Surrogate-model predictions

With ML-estimated r²SCAN+rVV10, we obtain for Fm-3m PtSn2(111) on Pm-3m MgPd(110) an ideal work of separation of 1.6 J/m2. With ML-estimated r²SCAN+rVV10, we obtain for tetragonal Cu₂HgGeS₄ (110) with a tetragonal VNi₃ (101) overlayer (remark: this method failed a lab check: work of separation) an ideal work of separation of 3.27 J/m2. Calculations on TiSi₂ (021) (Cmcm) with a hexagonal Hf (10-10) overlayer with ML-estimated r²SCAN+rVV10 yield an ideal work of separation of 3.81 J/m2. Calculations on tetragonal Mo₅Si₃ (110) with an orthorhombic Ni₂Si (100) overlayer with ML-estimated r²SCAN+rVV10 yield an ideal work of separation of 4.49 J/m2. With ML-estimated r²SCAN+rVV10, we obtain for TiN (001) in contact with Ta-terminated Ta₂N (10−11) (ε-Fe2N type) (remark: this method has passed no lab check, and failed one on pairs that react) an ideal work of separation of 2.77 J/m2. Calculations on Fm-3m Pt(111) on Fddd TiGe2(001) with ML-estimated r²SCAN+rVV10 yield an ideal work of separation of 4.71 J/m2. Calculations on orthorhombic Pd₂B (101) with a face-centered cubic Ag (100) overlayer with ML-estimated r²SCAN+rVV10 yield an ideal work of separation of 2.42 J/m2. Calculations on Pnma Pt2Ge3(201) on I-42d SiO2(001) with ML-estimated r²SCAN+rVV10 (remark: this method failed a lab check: work of separation) yield an ideal work of separation of 1.53 J/m2. Calculations on orthorhombic ZrSi (001) with a hexagonal Cr₂AlC (0001) overlayer with ML-estimated r²SCAN+rVV10 yield an ideal work of separation of 4.23 J/m2. With ML-estimated r²SCAN+rVV10, we obtain for orthorhombic YCuS₂ (101) with an α-Li₃N (10-10) overlayer an ideal work of separation of 1.08 J/m2. Calculations on Pnma MoGe2(001) on Pnnm CaBr2(100) with ML-estimated r²SCAN+rVV10 (remark: this method failed a lab check: work of separation) yield an ideal work of separation of 0.47 J/m2. With ML-estimated r²SCAN+rVV10, we obtain for tetragonal TaMoN (001) with a cubic CoAl (100) overlayer an ideal work of separation of 3.65 J/m2. With ML-estimated r²SCAN+rVV10, we obtain for cubic TmAu (111) with a cubic CoSi₂ (111) overlayer an ideal work of separation of 2.85 J/m2. Calculations on orthorhombic ZnSiN₂ (100) with a cubic ZrN (100) overlayer with ML-estimated r²SCAN+rVV10 (remark: this method failed a lab check: work of separation) yield an ideal work of separation of 2.12 J/m2. With ML-estimated r²SCAN+rVV10, we obtain for tetragonal WO₃ (001) with an oP₁₀-CrB₄ (101) overlayer (remark: this method failed a lab check: work of separation) an ideal work of separation of 1.5 J/m2. With ML-estimated r²SCAN+rVV10, we obtain for Fm-3m LiF(100) on Pm-3m KMgH3(100) an ideal work of separation of 0.2 J/m2. Calculations on Fm-3m ThN(111) on P-4m2 CdZnTe2(112) [zincblende (110)] with ML-estimated r²SCAN+rVV10 (remark: this method failed a lab check: work of separation) yield an ideal work of separation of 1.65 J/m2. With ML-estimated r²SCAN+rVV10, we obtain for Sb(0001) on GeO2(0001) (quartz structure) (remark: this method failed a lab check: a work of adhesion's change between two substrates) an ideal work of separation of 0.27 J/m2. Calculations on Co (0001) in contact with C-terminated Ti₃AlC (001) (antiperovskite type) with ML-estimated r²SCAN+rVV10 (remark: this method has passed no lab check, and failed one on pairs that react) yield an ideal work of separation of 3.8 J/m2. Calculations on bcc Cs (111) with a rutile-type IrO₂ (100) overlayer with ML-estimated r²SCAN+rVV10 yield an ideal work of separation of 1.78 J/m2. With ML-estimated r²SCAN+rVV10, we obtain for P42/mnm TaO2(101) on R-3m HgIn(01-12) an ideal work of separation of 1.36 J/m2. Calculations on CaCu5-type ThIr₅ (10-10) with a body-centered cubic K (110) overlayer with ML-estimated r²SCAN+rVV10 yield an ideal work of separation of 1.67 J/m2. Calculations on P63/mmc Hf(10-11) on Pm-3m LuPd(111) with ML-estimated r²SCAN+rVV10 yield an ideal work of separation of 3.13 J/m2. With ML-estimated r²SCAN+rVV10, we obtain for orthorhombic CaZrO₃ (010) with an orthorhombic LaLuO₃ (100) overlayer an ideal work of separation of 1.47 J/m2.